Surrogate-model predictions

With estimated r2SCAN+rVV10, we obtain for Bi2GeTe4(0001) with a Ti5Si3(0001) overlayer (remark: this method failed a lab check: work of separation) a work of separation per unit area of 2 J m-2.
Calculations on P63/mmc MnSb(10-10) on Cmcm ZrSi2(021) with estimated r2SCAN+rVV10 yield a work of separation per unit area of 1.73 J m-2.
With estimated r2SCAN+rVV10, we obtain for BaI2(100) with a BiOF(001) overlayer a work of separation per unit area of 0.33 J m-2.
With estimated r2SCAN+rVV10, we obtain for NiSb(10-10) with a Nb6C5(11-1) overlayer a work of separation per unit area of 2.22 J m-2.
With estimated r2SCAN+rVV10, we obtain for CuInSe2(110) with an InGaAs2(112) [zincblende (110)] overlayer a work of separation per unit area of 1.26 J m-2.
With estimated r2SCAN+rVV10, we obtain for ScN(100) with a HoRh(100) overlayer (remark: this method failed a lab check: work of separation) a work of separation per unit area of 2.24 J m-2.
With estimated r2SCAN+rVV10, we obtain for ZrB12(110) with a Ta(110) overlayer a work of separation per unit area of 5.51 J m-2.
With estimated r2SCAN+rVV10, we obtain for C2/m NbTe2(10-1) on Fm-3m YB12(110) a work of separation per unit area of 1.21 J m-2.
With estimated r2SCAN+rVV10, we obtain for P6/mmm TiB2(0001) on P42/mnm MoO2(100) a work of separation per unit area of 4.44 J m-2.
Calculations on DyNiSb(110) with a cubic NbN(100) overlayer with estimated r2SCAN+rVV10 (remark: this method failed a lab check: work of separation) yield a work of separation per unit area of 1.76 J m-2.
Calculations on GaAs(111)A with a Ta2C(0001) overlayer with estimated r2SCAN+rVV10 (remark: this method failed a lab check: work of separation) yield a work of separation per unit area of 2.81 J m-2.
Calculations on BiOI(001) with a Pt(100) overlayer with estimated r2SCAN+rVV10 (remark: this method failed a lab check: work of separation) yield a work of separation per unit area of 0.94 J m-2.
Calculations on ZrS2(0001) with an ErAuSn(110) overlayer with estimated r2SCAN+rVV10 yield a work of separation per unit area of 1.23 J m-2.
Calculations on LuMg(100) with a Mo2N(001) overlayer with estimated r2SCAN+rVV10 yield a work of separation per unit area of 2.88 J m-2.
With estimated r2SCAN+rVV10, we obtain for ilmenite-type CaSnO3(10-14) with a Ru(10-10) overlayer (remark: this method failed a lab check: work of separation) a work of separation per unit area of 2.05 J m-2.
Calculations on BaI2(101) with a Pt2Si3(0001) overlayer with estimated r2SCAN+rVV10 (remark: this method failed a lab check: work of separation) yield a work of separation per unit area of 0.51 J m-2.